- amorphous Zr78Ni22 oxide: ML-r2SCAN+rVV10 (remark: a learned potential made the glass) formation energy per atom -3.39 eV atom⁻¹
- amorphous Zn77Ni17Ga6 oxide: ML-r2SCAN+rVV10 (remark: a learned potential made the glass) formation energy per atom -1.55 eV atom⁻¹
- amorphous B86Ca14 oxynitride with 20% N: ML-r2SCAN+rVV10 (remark: a learned potential made the glass) formation energy per atom -2.30 eV atom⁻¹
- amorphous Hf68Ta23Al9 oxide: ML-r2SCAN+rVV10 (remark: a learned potential made the glass) formation energy per atom -3.52 eV atom⁻¹
- Ta77B23 metallic glass: ML-r2SCAN (remark: a learned potential made the glass) formation energy per atom -0.10 eV atom⁻¹
- Si28.6La8.5O48.4N14.5 glass: ML-r2SCAN+rVV10 (remark: a learned potential made the glass) formation energy per atom -2.69 eV atom⁻¹
- amorphous Ti92Al8 oxide: ML-r2SCAN+rVV10 (remark: a learned potential made the glass) formation energy per atom -3.29 eV atom⁻¹
- a-S60Ge31Se9: ML-r2SCAN+rVV10 (remark: a learned potential made the glass) formation energy per atom -0.24 eV atom⁻¹
- amorphous Ga17Ge21Te62: ML-r2SCAN+rVV10 (remark: a learned potential made the glass) formation energy per atom -0.08 eV atom⁻¹
- a-Se43Si27Te18Ga12: ML-r2SCAN+rVV10 (remark: a learned potential made the glass) formation energy per atom -0.32 eV atom⁻¹
- a-Se68Ge32: ML-r2SCAN+rVV10 (remark: a learned potential made the glass) formation energy per atom -0.17 eV atom⁻¹
- amorphous Si86K14 oxynitride with 66% N: ML-r2SCAN+rVV10 (remark: a learned potential made the glass) formation energy per atom -1.62 eV atom⁻¹